tetragonal GaSn2Ge2 in I41/amd; ML-r²SCAN; Poisson ratio 0.295
hexagonal Cs2Te2 in P63/mmc; ML-r²SCAN; Poisson ratio 0.304
trigonal Eu6Hf12Al4P11Pd3 in P3m1; ML-r²SCAN; Poisson ratio 0.249
Ca6Y2Be3Al3Si8 in Cm; ML-r²SCAN; Poisson ratio 0.191
Ag3Si4Al4 in P-1; ML-r²SCAN; Poisson ratio 0.349
monoclinic Ra2Pt2Al in C2/c; ML-r²SCAN; Poisson ratio 0.321
CaTi3Bi52 in P63/mmc; ML-r²SCAN; Poisson ratio 0.313
YLaAl in Pnma; ML-r²SCAN; Poisson ratio 0.285
tetragonal ScNi5Zn4 in P4/mmm; ML-r²SCAN; Poisson ratio 0.360
Ni(HF2)2 in Fddd; ML-r²SCAN; Poisson ratio 0.298
monoclinic Mn3Cd2Co4O14 in C2/m; ML-r²SCAN+U; Poisson ratio 0.315
hexagonal Hf4ZnGaN2 in P-6m2; ML-r²SCAN; Poisson ratio 0.233
triclinic Y4TaGe4B4S2 in P1; ML-r²SCAN; Poisson ratio 0.214
rhombohedral Y3Ag4ScS8 in R-3m; ML-r²SCAN+rVV10; Poisson ratio 0.392
tetragonal BaNiAl6 in P4/mmm; ML-r²SCAN; Poisson ratio 0.217
CuPdO2 in P42/mmc; ML-r²SCAN+U; Poisson ratio 0.415